Approximate values from a learned model for materials that may not exist (not calculations)

When In₂₄Ge₁₄S₆₂ glass (at.%) is calculated with ML-r2SCAN+rVV10 (remark: a learned potential made the glass), the E is 30.3 GPa.